Rough figures, taken from calculations and perturbed at random

The interstitial F atom in the +1 charge state in GeO2 (space group P42/mnm) (rutile) was studied in approximate r2SCAN, where its migration barrier (along [1 -1 0]) equals 1.19 eV.
Ti atom at an interstitial site, q = +4 in Ga2O3 (β-phase) was studied in approximate r2SCAN, where its migration enthalpy (along [0 0 1]) equals 0.9 eV.
Mobile interstitial Br with charge -1 in SiGe (space group F-43m) (ordered zinc-blende) was studied in approximate r2SCAN, where its migration barrier (in all three dimensions) equals 1.4 eV.
Within approximate HSE06, migration of interstitial antimony in ZrO2 (space group P21/c) (monoclinic, charge +5) (remark: r2SCAN's barrier changed by -0.31 eV from the smaller supercell to the larger, so it may not be converged in the cell's size) is found to have a kinetic barrier to long-range diffusion (along [1 0 1]) of 2.73 eV.
Within approximate r2SCAN, Co interstitial carrying total charge +3 in SnO2 (rutile) (remark: At the highest saddle the closed shell isn't the lowest electronic state; If the spin changes on the way, to 2 unpaired electrons, the barrier in r2SCAN could be as low as 1.11 eV; If the spin changes on the way, to 2 unpaired electrons, the barrier in HSE06 could be as low as 0.92 eV; If the spin changes on the way, to 4 unpaired electrons, the barrier in r2SCAN in the smaller cell could be as low as 1.18 eV) is found to have an energy barrier for diffusion (excluding formation) (along [0 0 1]) of 2.75 eV.
Within approximate HSE06, Ar atom at an interstitial site in charge state 0 in CaF2 (fluorite-type) is found to have a migration enthalpy (in all three dimensions) of 0.59 eV.
Mobile interstitial In in charge state +1 in 4H-SiC was studied in approximate r2SCAN, where its rate-limiting migration barrier (within the (0 0 1) plane) equals 3.49 eV.
The 0 state of C on interstitial sites in BN (hexagonal, unpaired electrons: 2) was studied in approximate HSE06, where its migration barrier (within the (0 0 1) plane) equals 1.27 eV.